Estimates, from a fitted model

ML-estimated band gap [eV]:
ZnSc0.1Al1.9O4, 6.22
Bi5ClO7, 2.86
Sr3.7Tm0.3Sb3, 0.95
Tl2PbAs2Se5.5S0.5, 1.21
RuSe0.02O1.98, 0.59
Y5Mn6O4Se7, 1.48
Rb2AgSe4P, 2.03
K3Be2Br7, 6.16
Mg0.98Mn0.02F2, 10.51
Li6CdCl8, 6.43
Cu0.44Ag0.56AlGeS4, 2.77
Cu0.61Ga0.575As0.05Ge0.385S2, 2.35
Ba2SiTe2S2, 2.42
La2BaVO6, 1.34
MgZn2P2, 1.62
Cu2MnAsS4, 1.89
La3CuCl0.01Ge0.99Se7 (P63), 1.96
Sr3Pr4Ga2B2O15, 4.80
CdH2Ga2ClN3 (P21/c), 3.02
W0.9Nb0.1Se2, 1.39
Pb0.67Y0.22Ti0.94Ge0.06O3, 3.50
LaAgGeTe4 (P2_1/c), 0.73
Sr3Ti1.85Si0.15O5F4, 3.50
Ba0.85Sr0.15Ni2As2O8, 3.65
CdIr2F7, 2.45
Zn0.65Hg0.35S (Pna21), 2.14
K2GeO3, 4.83
In0.15Ga0.85As, 1.19
Sn2.8056Si1.2024P2.92, 0.84
Sr3CaGe2S4Se4, 2.63
Ge0.3Sn0.7O2, 3.87
Eu2MnNiO6, 1.46